Rb$_3$BaTi$_2$OF$_{11}$ (space group Pbam)
functional: ML-r²SCAN+U and HSE06
static ε$_r$: 9.0

Rb2AcTa2O7Cl (space group P4/mmm)
functional: ML-r²SCAN
static ε$_r$: 37.7

half-Heusler LiGaSi
functional: ML-r²SCAN
static ε$_r$: 20.0

K$_2$YNb$_5$O$_{15}$ (space group Cmmm)
functional: ML-r²SCAN+U, with HSE06's ε∞
static ε$_r$: 107

NaGeSiH (space group P3m1)
functional: ML-r²SCAN
static ε$_r$: 14.5

MgLaMnNbO$_6$ (space group P2$_1$)
functional: ML-r²SCAN, with HSE06's ε∞
static ε$_r$: 24.5

Y$_3$W$_2$N$_7$ (space group P31c)
functional: ML-r²SCAN
static ε$_r$: 21.6

Mn(SGeN)$_2$ (space group P$\bar{1}$)
functional: ML-r²SCAN+rVV10 and HSE06
static ε$_r$: 9.1

C$_8$H$_9$NO$_2$S (space group P$\bar{1}$)
functional: ML-r²SCAN
static ε$_r$: 3.92

Mg$_2$HgSe$_3$ (space group Cmc2$_1$)
functional: ML-HSEsol
static ε$_r$: 9.3

Ca$_2$FeSi$_2$O$_7$ (space group P$\bar{4}$2$_1$m)
functional: ML-r²SCAN+U and HSE06
static ε$_r$: 10.5

Ba$_2$NaTa$_2$TiSbO$_{12}$ (space group Pc)
functional: ML-r²SCANh
static ε$_r$: 43.9

SrTl$_6$Zn$_2$PdCl$_{14}$ (space group P6$_2$22)
functional: ML-r²SCAN and r²SCAN+rVV10
static ε$_r$: 14.2

Na3GaP2 (space group Ibam)
functional: ML-r²SCAN
static ε$_r$: 15.6

Cs$_3$PaTl$_3$H$_2$Cl$_{13}$ (space group P1)
functional: ML-r²SCAN and r²SCAN+rVV10
static ε$_r$: 9.4

CaO$_2$ (space group Immm)
functional: ML-r²SCAN
static ε$_r$: 8.4

Ga$_2$C$_2$N$_3$Rb$_3$F$_5$ (space group C2/c)
functional: ML-r²SCAN+U and HSE06
static ε$_r$: 7.3

trigonal KRb3DyV5Mo2O22 (space group P-3m1, No. 164)
functional: ML-r²SCAN
static ε$_r$: 9.8

Ba$_3$Fe$_2$PtO$_9$ (space group P6$_3$mc)
functional: ML-r²SCAN and r²SCAN+rVV10
static ε$_r$: 29.2

BaCa$_3$Ge$_2$ (space group Pmc2$_1$)
functional: ML-r²SCAN
static ε$_r$: 27.2

Cd$_2$GaIr$_3$O$_8$ (space group R$\bar{3}$m)
functional: ML-r²SCAN and PBEsol+U
static ε$_r$: 12.1

monoclinic RbNaCa2Zn4P5 (space group C2, No. 5)
functional: ML-r²SCAN
static ε$_r$: 15.6

KCrS$_2$ (space group R$\bar{3}$m)
functional: ML-r²SCAN
static ε$_r$: 9.9

ThSe$_2$ (space group Pnma)
functional: ML-r²SCAN and r²SCAN+rVV10
static ε$_r$: 25.5